Within an ML model of a learned potential, amorphous As43Ge10Se42Te5 is found to have a density of 4.34 g/cm³. the junction between GaAs0.1875Sb0.8125 and In0.625Al0.1875Ga0.1875As on InP(001) was studied in ML-HSE06 + SOC (remark: this method failed a lab check), where its hole barrier from the first layer into the second equals 0.77 eV. β-Al0.25In0.5Ga1.25O3/β-Al0.5In0.5GaO3 on β-Al0.5In0.5GaO3(001) was studied in an ML model of a dielectric-dependent hybrid + SOC (remark: this method failed a lab check), where its electron barrier from the first layer into the second equals 0.15 eV. the junction between InAs and In0.5Ga0.5As on InP(110) was studied in ML-HSE06 + SOC (remark: this method failed a lab check), where its hole barrier from the first layer into the second equals 0.19 eV. Tl2Fe3AsO8(10-10) (P6_3mc) was studied in an ML model of the study of adsorption in HSE06 (starting from r2SCAN's structures), where its adsorption energy of OH by HSE06 equals 0.98 eV. CsNa2P11 (R32) was studied in ML-r2SCAN, where its predicted band gap equals 2.21 eV. Within ML-r2SCAN+rVV10, Sc2B2Te5(0001) (P-3m1) is found to have a work function of 4.89 eV. Within ML-r2SCAN+rVV10, CrV2S4(0001) (P-3m1) is found to have a work function of 6.10 eV. Substitutional C on the N site (C_N) in Ba2VN3 (Cmce) was studied in ML-HSE06 (remark: further charges may be stable), where its transition level above valence band (+1/0) equals 0.39 eV. Within ML-HSE06, In2Ga4S9 (Cmc2_1) is found to have an electronic permittivity of 5.49. orthorhombic Cu8SiSe6 was studied in ML-GW (G0W0 from HSE06), where its predicted band gap equals 1.27 eV. Substitutional Pd on the Cd site (Pd_Cd) in CdAlSbS (R3m) was studied in ML-HSE06 (remark: further charges may be stable), where its transition level above valence band (+1/0) equals 0.01 eV. Within an ML model of a dielectric-dependent hybrid + SOC, the junction between Sr0.5Ca0.5Zr0.5Ti0.5O3 and AgTaO3 on SrTiO3(001) (remark: this method failed a lab check) is found to have a hole barrier from the first layer into the second of -0.83 eV. Within ML-r2SCAN, an isolated Ga solute atom in Mn (P6_3/mmc) is found to have a heat of solution from its element of -0.63 eV. amorphous SrO-La2O3-HfO2 (24.2 mol% La2O3 and 22.4 mol% HfO2, balance SrO) was studied in ML-r2SCAN+rVV10 (remark: a learned potential made the glass), where its density equals 5.97 g/cm³. Hg2SnI2(131) (Cmmm) was studied in ML-r2SCAN+rVV10, where its work function equals 4.39 eV.